# Approximate values from a learned model for real and hypothetical materials (not calculations)

When Mg2InWO6 (P1) is calculated with ML-r2SCAN+U, the hole effective mass m_p* is 8.9 m_e.
When the (310) surface of MgGeAs2 (I-42d) is calculated with an ML model of the study of adsorption in HSE06 (starting from r2SCAN+rVV10's structures), the E_ad of O using HSE06 is 0.05 eV.
When a-Mg–Sr–Si–O (28.8 at.% Mg, 12.7 at.% Sr, 5.7 at.% Si and 52.8 at.% O) is calculated with ML-DFT (r2SCAN) (remark: a learned potential made the glass), the estimated electronic gap counting tail states is 3.54 eV.
We ran ML-DFT (r2SCAN) on the (11-20) surface of MnRu7 (P-6m2) and found that its surface energy γ is 2.92 J/m^2.
We ran ML-DFT (r2SCAN) on Bi3Pd on amorphous HfSiO4 (remark: a learned potential made the glass; this method failed a lab check) and found that its effective work function is 4.44 eV.
We ran ML-r2SCAN+rVV10, quasi-harmonic to first order on InOCl (indium oxide chloride) (P21/c) and found that its direction-averaged linear expansion coefficient α_L(300 K) computed with the r2SCAN functional is 14.9 ppm/K.
We ran ML-DFT (r2SCAN) on MgCoAl (Imma) and found that its estimated E_g is 0.00 eV.
When a dilute Au impurity in Ti (titanium) (P63/mmc) is calculated with ML-DFT (r2SCAN), the heat of solution with respect to the pure elemental solute is -0.86 eV.
When a-Si–Ta–O–N (28.1 at.% Si, 5.4 at.% Ta, 60.6 at.% O and 6 at.% N) is calculated with ML-DFT (r2SCAN) (remark: a learned potential made the glass), the formation energy per atom (ΔE_f) is -2.70 eV/atom.
When C on N's site in ScAlN2 (Pmc21) is calculated with ML-r2SCAN with HSE06 band edges (remark: further charges may be stable), the (0/1-) CTL above the VBM is 1.60 eV.
When hexagonal zirconium(0001) on a monoclinic Ba2ZnO3(001) substrate is calculated with ML-r2SCAN+rVV10 (remark: this method failed a lab check), the work per unit area to separate the interface into two free surfaces is 1.72 J/m^2.
When a H_i center in AgVO3 (silver vanadium trioxide) (Cm) is calculated with ML-DD-RSH-CAM (remark: further charges may be stable), the (1+/0) CTL above the VBM is 1.28 eV.
When the Ga0.5625In0.4375As/AlSb0.5As0.5 heterojunction on In0.9375Al0.0625As(001) is calculated with ML-HSE06 with spin–orbit coupling (remark: this method failed a lab check), the CBM of AlAs0.5Sb0.5 relative to In0.4375Ga0.5625As is 0.95 eV.
When a (111) slab of Ce5Sb4P6Ir10 (P4/nmm) is calculated with ML-DFT (r2SCAN), the surface energy γ is 1.24 J/m^2.
When cubic calcium selenide (100) with a bcc tantalum(100) overlayer is calculated with ML-r2SCAN+rVV10 with HSE06 band edges (remark: this method failed a lab check), the electron barrier height is 0.22 eV.
We ran an ML model of the study of adsorption in HSE06 (starting from r2SCAN's structures) on a (131) slab of TeGe2 (Cmcm) and found that its E_ad of H using HSE06 is 0.12 eV.